Estimates for ideal, clean interfaces

Task: estimate the ML-r2SCAN+rVV10 result for Be (0001) bonded to cuprite-structured Cu2O (111) (remark: this method failed a lab check: a work of adhesion's change between two substrates).
Answer: separation work 2.95 J m-2

Task: estimate the ML-r2SCAN+rVV10 result for rock-salt HgPo (100) grown on cubic Ti2C (100).
Answer: ideal work of separation (W_sep) 2.09 J m-2

Q: What does ML-r2SCAN+rVV10 give for orthorhombic RuB2 (110) grown on cubic VN (100)?
A: The ideal work of separation (W_sep) is 1.97 J m-2.

Q: What does ML-r2SCAN+rVV10 give for cubic ZrN (100) grown on tetragonal ZrH2 (101)?
A: The ideal work of separation (W_sep) is 1.62 J m-2.